Surrogate-model predictions

With ML-predicted r2SCAN+rVV10, we obtain for ScPd3(110) deposited on indium antimonide (100) (remark: this method failed a lab check: work of separation) a work of separation of 2.4 J/m^2. Calculations on monoclinic molybdenum dioxide (100) deposited on tungsten carbide (11-20) with ML-predicted r2SCAN+rVV10 yield a work of separation of 3.1 J/m^2. With ML-predicted r2SCAN+rVV10, we obtain for Pmmn CuTe(001) on Pm-3m Ti3AlN(110) a work of separation of 2.3 J/m^2. Calculations on hafnium(10-10) deposited on tantalum phosphide (103) with ML-predicted r2SCAN+rVV10 yield a work of separation of 4.4 J/m^2. With ML-predicted r2SCAN+rVV10, we obtain for lanthanum dihydride (110) deposited on platinum manganese (110) a work of separation of 2.2 J/m^2. Calculations on Pd7Se4(100) deposited on nickel germanide (011) with ML-predicted r2SCAN+rVV10 yield a work of separation of 2.4 J/m^2. With ML-predicted r2SCAN+rVV10, we obtain for Sc5Si3(0001) deposited on Ag2BaSnS4(100) (remark: this method failed a lab check: work of separation) a work of separation of 2.3 J/m^2. With ML-predicted r2SCAN+rVV10, we obtain for MgPd(110) deposited on ZrRu(100) a work of separation of 3.1 J/m^2.